{"formula": "a-Si0.74Al0.16B0.1O0.75N0.75", "xc": "ML-r2SCAN+rVV10", "remark": "a learned potential made the glass", "gravimetric density [g/cm³]": 2.72}
{"formula": "a-La2O3–CaO–Al2O3 (38.1 mol% La2O3, 50.7 mol% CaO, 11.2 mol% Al2O3)", "xc": "ML-r2SCAN+rVV10", "remark": "a learned potential made the glass", "elastic modulus (E) [GPa]": 77}
{"formula": "amorphous Ge76Si12Ti7Bi5 oxide", "xc": "ML-r2SCAN with HSE06's shift", "remark": "a learned potential made the glass; this method failed a lab check", "estimated optical band gap (Tauc) [eV]": 5.02}
{"formula": "NiZr3O", "sg": "Cmcm, No. 63", "case": "(041) surface plane", "xc": "ML-RPBE", "RPBE-calculated hydrogen adsorption energy ΔE_H* [eV]": -0.99}
{"formula": "β-Ga2O3(-201)/NbNi3 interface", "xc": "ML-r2SCAN with HSE06 band edges", "remark": "this method failed a lab check", "Φ_Bn [eV]": 0.12}
{"formula": "CoVTi2", "sg": "P4/mmm, No. 123", "xc": "ML-DFT (r2SCAN)", "bulk modulus B [GPa]": 132}
{"formula": "La2Ga3Cu", "sg": "R-3m", "xc": "ML-DFT (r2SCAN)", "enthalpy of formation [eV atom⁻¹]": -0.53}
{"formula": "In2Mn9Sr", "sg": "I4_1/amd, No. 141", "xc": "ML-DFT (r2SCAN)", "intraband plasma frequency [eV]": 1.57}
{"formula": "TiCu2Al on AlN(0001)", "xc": "ML-r2SCAN with HSE06 band edges", "remark": "this method failed a lab check", "Φ_Bn [eV]": 2.53}
{"formula": "amorphous Zn34W25Sb25P16 oxide", "xc": "ML-r2SCAN+rVV10", "remark": "a learned potential made the glass", "gravimetric density [g/cm³]": 5.37}
{"formula": "Ga3Pt2", "sg": "P-6m2, No. 187", "case": "(11-21) surface plane", "xc": "ML-DFT (r2SCAN)", "E_vac − E_F [eV]": 4.54}
{"formula": "FeY2Si4", "sg": "Amm2, No. 38", "xc": "ML-DFT (r2SCAN)", "room-temperature resistivity [μΩ cm]": 68}
{"formula": "Al0.0625Ga0.9375As0.0625Sb0.9375/In0.25Al0.75As0.1875Sb0.8125 on InSb(001)", "xc": "ML-HSE06+SOC", "remark": "this method failed a lab check", "conduction band offset ΔE_c (positive if lower in Al0.0625Ga0.9375As0.0625Sb0.9375) [eV]": 0.66}
{"formula": "In2MgTe4", "sg": "R-3m, No. 166", "case": "(10-14) surface plane", "xc": "ML-r2SCAN+rVV10", "valence band maximum below the vacuum level [eV]": 5.30}
{"formula": "AlGaN2(000-1)/Ca2In interface", "xc": "ML-DFT (r2SCAN)", "specific interface energy γ_i [J/m2]": 0.89}
{"formula": "Gd12TcPtI12Cl12", "sg": "P61", "xc": "ML-hybrid DFT (HSE06)", "estimated energy band gap [eV]": 0.72}
{"formula": "Ga3OsEr", "sg": "Pm-3m, No. 221", "xc": "ML-DFT (r2SCAN)", "intraband plasma frequency [eV]": 3.27}
{"formula": "YbAg2Si2", "sg": "I4/mmm", "xc": "ML-PBEsol+SOC", "room-temperature resistivity [μΩ cm]": 9.5}
{"formula": "GaN/In0.125Al0.625Ga0.25N, pseudomorphic on Al0.6875Ga0.3125N(0001)", "xc": "ML-HSE06+SOC", "remark": "this method failed a lab check", "conduction band offset ΔE_c (positive if lower in GaN) [eV]": 0.28}
{"formula": "InAl3P4", "sg": "P-43m", "case": "Cu on P's site, in the growth that favours it most", "xc": "ML-r2SCAN with HSE06 band edges", "remark": "further charges may be stable", "formation energy for E_F in the middle of the band gap [eV]": 2.74}
{"formula": "amorphous Si71In12Hf8Ti9 oxide", "xc": "ML-r2SCAN+rVV10", "remark": "a learned potential made the glass", "elastic modulus (E) [GPa]": 69}
{"formula": "Bi3Sc12As5N10", "sg": "P2/m, No. 10", "xc": "ML-r2SCAN+rVV10", "enthalpy of formation [eV atom⁻¹]": -1.57}
{"formula": "Y(HCO2)3", "sg": "R3m, No. 160", "case": "(11-20) surface plane", "xc": "ML-DFT (r2SCAN)", "valence band maximum below the vacuum level [eV]": 6.52}
{"formula": "a-GeO2-ZrO2 (molar ratio 56:44)", "xc": "ML-r2SCAN+rVV10", "remark": "a learned potential made the glass", "gravimetric density [g/cm³]": 4.68}
{"formula": "P6_3mc AlN(10-10) on a Cmc2_1 Ge2ON2(010) substrate", "xc": "ML-r2SCAN+rVV10", "remark": "this method failed a lab check", "work of separation W_sep [J/m2]": 3.43}
{"formula": "R-3 ZnTiO3(10-14) on a Pm-3m PbTiO3(100) substrate, lattice match 2", "xc": "ML-r2SCAN+rVV10", "remark": "this method failed a lab check", "work of separation W_sep [J/m2]": 1.39}
{"formula": "V2IrO7", "sg": "C2, No. 5", "case": "(001) surface plane", "xc": "ML-r2SCAN+rVV10", "E_vac − E_F [eV]": 6.91}
{"formula": "amorphous Hf88Mg12 oxynitride with 8% N", "xc": "ML-r2SCAN+rVV10", "remark": "a learned potential made the glass", "gravimetric density [g/cm³]": 9.12}
{"formula": "Co91B5P4 amorphous alloy", "xc": "ML-DFT (r2SCAN)", "remark": "a learned potential made the glass", "energy of formation from the elements [eV atom⁻¹]": 0.06}
{"formula": "W", "sg": "Pm-3n", "case": "dilute Ti solute", "xc": "ML-DFT (r2SCAN)", "solution enthalpy referenced to the pure solute element [eV]": -0.39}
{"formula": "K(110) on Ca-ended CaZrO3(010) (orthorhombic perovskite structure)", "xc": "ML-r2SCAN+rVV10 with HSE06 band edges", "Φ_Bn [eV]": 1.27}
{"formula": "CsCaIBr2", "sg": "C2/m", "xc": "ML-r2SCAN+rVV10", "hole effective mass m_p* [m_0]": 3.5}